Neural-network predictions for known or invented materials (not calculations)

Calculations on Al₂CrTa₃C in Fd3̄m, No. 227 with ML-DFT-r2SCAN yield a volumetric mass density of 11.1 g/cm^3.